| compound | method | remark | work of separation [J m-2] |
|---|---|---|---|
| bilayer PbBi2Se4 | ML-r2SCAN+rVV10 | this method failed a lab check | 0.29 |
| bilayer PbP2Se4 | ML-r2SCAN+rVV10 | this method failed a lab check | 0.27 |
| bilayer Al2Pd3Te5 | ML-r2SCAN+rVV10 | this method failed a lab check | 0.42 |
| bilayer CaPSe3 | ML-r2SCAN+rVV10 | this method failed a lab check | 0.21 |
| bilayer CuSe | ML-r2SCAN+rVV10 | this method failed a lab check | 0.37 |
| bilayer CaI2 | ML-r2SCAN+rVV10 | this method failed a lab check | 0.16 |
| bilayer TaRuSe4 | ML-r2SCAN+rVV10 | this method failed a lab check | 0.36 |
| bilayer TaFeTe3 | ML-r2SCAN+rVV10 | this method failed a lab check | 0.33 |
| bilayer Pt2VSe3 | ML-r2SCAN+rVV10 | this method failed a lab check | 0.43 |
| bilayer BaPSe3 | ML-r2SCAN+rVV10 | this method failed a lab check | 0.25 |
| bilayer NiI2 | ML-r2SCAN+rVV10 | this method failed a lab check | 0.23 |
| bilayer SnPTe3 | ML-r2SCAN+rVV10 | this method failed a lab check | 0.30 |